According to ML-r2SCAN+rVV10, the Cu8GeS6 (100) surface (Pna2_1) (from the bulk band edges) has an ionisation energy of 5.29 eV.
At the ML-r2SCAN+rVV10 level, the V3CoSN3O3F9 (001) surface (Imm2) (from the bulk band edges) shows an ionisation energy of 7.71 eV.